| Formula | Symmetry | Functional | Root mean square (RMS) electron velocity on the Fermi surface [×10⁵ m/s] |
|---|---|---|---|
| Zr₄Sc₄NiIr₄Pt | #12 | ML-DFT-r2SCAN | 3.81 |
| HfNiSb | #187 | ML-DFT-r2SCAN | 4.23 |
| LiCd₃CuPd₅Pt₂ | #156 | ML-DFT-r2SCAN | 6.49 |
| LaSr₂Al₂Sn₂ | #71 | ML-DFT-r2SCAN | 4.37 |